Machine-learning estimates, not calculations

| Crystal | Symmetry | System | Theory | Remark | Ε(-1/-2) − E_V [eV] |
|---|---|---|---|---|---|
| β-Ga2O3 | C2/m | Be on Ga's site next to Na on Ga's site | ML-predicted HSE06 | shallow levels aren't counted | 1.89 |